Machine-learning estimates, not calculations

When In(101) bonded to PtCoO₂(11−20) is calculated with ML-predicted r2SCAN+rVV10 (remark: this method has passed no lab check, and failed one on pairs that react), the interfacial cleavage energy is 2.1 J/m^2.